V_O in monoclinic LiSrCuO2 (space group Cm, No. 8) was studied in ML-DD-RSH-CAM (remark: further charges may be stable), where its (0/−) acceptor level above the valence band equals 4.1 eV. Mo_Mg in rhombohedral CaMg(CO3)2 (space group R-3, No. 148) was studied in ML-r²SCAN with HSE06 band edges (remark: further charges may be stable), where its (0/−) acceptor level above the valence band equals 6.3 eV. Within ML-r²SCAN with HSE06 band edges, Ru_In in monoclinic Na5TiIn3PtO11 (space group C2/m, No. 12) (remark: further charges may be stable) is found to have a (0/−) acceptor level above the valence band of 3.3 eV. Er on Li's site in LiCoPtS4 (space group Imma) was studied in ML-r²SCAN+rVV10 with HSE06 band edges (remark: further charges may be stable; 4f levels left out), where its (0/−) acceptor level above the valence band equals 1.9 eV. Within ML-r²SCAN with HSE06 band edges, interstitial O in PbAsO2Cl (space group P212121) (remark: further charges may be stable) is found to have a (0/−) acceptor level above the valence band of 1.8 eV. Within ML-HSE, Sb_Ge in melilite-type Ba2ZnGe2O7 (remark: further charges may be stable) is found to have a (0/−) acceptor level above the valence band of 3.6 eV. Within ML-HSE, N on Te's site in Na3YPu2Te6 (space group C2/m) (remark: further charges may be stable) is found to have a (0/−) acceptor level above the valence band of 0.2 eV. Mg_Al in tetragonal Al2SbAs (space group I-42d, No. 122) was studied in ML-HSE (remark: further charges may be stable), where its (0/−) acceptor level above the valence band equals 0.1 eV. N_S in tetragonal CaS3 (space group P-421m, No. 113) was studied in ML-HSE (remark: further charges may be stable), where its (0/−) acceptor level above the valence band equals 1.5 eV. Within ML-r²SCAN with HSE06 band edges, Ta_Ga in monoclinic GaTaO4 (space group C2/m, No. 12) (remark: further charges may be stable) is found to have a (0/−) acceptor level above the valence band of 5.0 eV. Within ML-HSE, P_Se in trigonal Zn2TeSe (space group P3m1, No. 156) (remark: further charges may be stable) is found to have a (0/−) acceptor level above the valence band of 0.1 eV. Li on Mg's site in MgSn2O3 (space group Pnma) was studied in ML-r²SCAN with HSE06 band edges (remark: further charges may be stable), where its (0/−) acceptor level above the valence band equals 0.0 eV. Mg_Ga in orthorhombic Ga2S3 (space group Pnma, No. 62) was studied in ML-r²SCAN+rVV10 with HSE06 band edges (remark: further charges may be stable), where its (0/−) acceptor level above the valence band equals 0.8 eV. Si_N in monoclinic La4N2Te3 (space group C2/m, No. 12) was studied in ML-HSE (remark: further charges may be stable), where its (0/−) acceptor level above the valence band equals 1.2 eV. Within ML-HSE, Mn_Ga in tetragonal AgGeGaO4 (space group I-4, No. 82) (remark: further charges may be stable) is found to have a (0/−) acceptor level above the valence band of 1.8 eV. Al_Zr in monoclinic ZnZrNb2O8 (space group P2, No. 3) was studied in ML-r²SCAN with HSE06 band edges (remark: further charges may be stable), where its (0/−) acceptor level above the valence band equals 1.1 eV. Zn_Ga in hexagonal Ga12O17 (space group P63mc, No. 186) was studied in ML-r²SCAN with HSE06 band edges (remark: further charges may be stable), where its (0/−) acceptor level above the valence band equals 1.2 eV. N_Se in triclinic TeSe (space group P1, No. 1) was studied in ML-DD-RSH-CAM (remark: further charges may be stable), where its (0/−) acceptor level above the valence band equals 0.3 eV. Within ML-r²SCAN+rVV10 with HSE06 band edges, Te on Mn's site in HgMnTe2 (space group I-42d) (remark: further charges may be stable) is found to have a (0/−) acceptor level above the valence band of 1.1 eV. F_Se in monoclinic Ca2TeSe (space group Cm, No. 8) was studied in ML-r²SCAN+rVV10 with HSE06 band edges (remark: further charges may be stable), where its (0/−) acceptor level above the valence band equals 2.6 eV. C_As in hexagonal CaCuAs (space group P63/mmc, No. 194) was studied in ML-r²SCAN with HSE06 band edges (remark: further charges may be stable), where its (0/−) acceptor level above the valence band equals 0.0 eV. Within ML-HSE, Mg_Ga in cubic Ga4As3P (space group P-43m, No. 215) (remark: further charges may be stable) is found to have a (0/−) acceptor level above the valence band of 0.0 eV. Nb_Pb in monoclinic PbNb2O6 (space group C2/m, No. 12) was studied in ML-HSE (remark: further charges may be stable), where its (0/−) acceptor level above the valence band equals 3.4 eV. Sn_Te in cubic CrSbTe (space group P213, No. 198) was studied in ML-HSE (remark: further charges may be stable), where its (0/−) acceptor level above the valence band equals 0.2 eV.